rubidium hexafluorozirconate (space group P-3m1, trigonal), evaluated at temperature T = 300 K by ML-r2SCAN meta-GGA => lattice thermal conductivity without isotope scattering 0.88 W/m·K
Na2PaTaSe4O2 (space group P-1, triclinic), temperature: 300 by ML-r2SCAN meta-GGA => κL (avg., isotopically pure, 300 K, r2SCAN-BTE) 1.29 W/m·K
Ti3V10O16 (space group P1, triclinic), evaluated at temperature T = 300 K by ML-r²SCAN+U => lattice thermal conductivity without isotope scattering 14.2 W/m·K
FeAs4 (space group P2_1/c, monoclinic), temperature: 300 by ML-r2SCAN meta-GGA => κL (avg., isotopically pure, 300 K, r2SCAN-BTE) 13.7 W/m·K
Na8Ca4H3BrCl12 (space group I212121), at 300 K by ML-r2SCAN meta-GGA => lattice thermal conductivity without isotope scattering 0.97 W/m·K
YBiTeO6 (space group P-31c, trigonal), evaluated at temperature T = 300 K by ML-r²SCAN+U => lattice thermal conductivity without isotope scattering 3.9 W/m·K
CdSb2O4 (space group C2/m), at 300 K by ML-r²SCAN+rVV10 => lattice thermal conductivity without isotope scattering 3.3 W/m·K
Sr3GaP3 (space group Cmce), at 300 K by ML-r²SCAN+rVV10 => lattice thermal conductivity without isotope scattering 2.54 W/m·K